Estimates, from a fitted model

For each compound: ML-estimated Debye temperature θ_D [K]; ML-estimated formation enthalpy [eV/atom]; ML-estimated atomic volume [Å³]
Bi2Cd = 114 0.00 29.5
LaNi13 = 399 -0.12 12.41
Rb2Ti2Sb2O = 172 -1.2 26.3
SrHg2GeO4 = 224 -1.7 16.30
LaNiGa0.05B0.95N (space group P4/nmm) = 402 -1.0 13.33
Sr0.98Ca0.02Rh1.86As2 = 230 -0.8 19.54
Nb5Bi1.2Ru1.8 = 277 -0.20 17.62
LaPt3Sb = 202 -1.0 20.2
EuSn2 = 192 -0.66 28.3
Ca2YBiC6 (space group P21/c) = 317 -0.24 16.41
YNiAu = 237 -0.60 18.50
NdPt3Se = 213 -0.9 19.35
Hg2Ru2N7 = 298 0.47 13.47
FeNi3Ga2 (space group P-3m1) = 325 -0.35 12.05
GdNi4Sb12 = 258 -0.32 22.7
SrYBrO2 = 317 -3.3 19.55
CoIr2 (space group P63/mmc) = 400 0.01 13.22
CsLuTe2 = 159 -1.5 37.8
Cs9Ba3Gd3Sb2Se15 = 145 -1.6 37.0
Er4Sb3 = 216 -1.1 26.6
Hf0.46Ta0.54 (space group Im-3m) = 160 -0.02 20.1
EuMg3Au (space group I4mm) = 212 -0.42 24.9
Au2Mo3C = 311 0.03 14.41
Al2Er2TiC4 = 526 -0.66 12.82
AlP2 = 533 -0.50 17.67
Ti2.5Mn0.5 = 392 -0.05 16.23
CuMoS2 = 279 -0.68 16.36
Ba2Co3Si3 = 301 -0.46 20.4
Zr5Se4 = 288 -1.3 21.5
IrGe2 = 255 -0.29 16.71
TlYSe2 = 194 -1.5 28.5
HfNb = 164 -0.07 20.0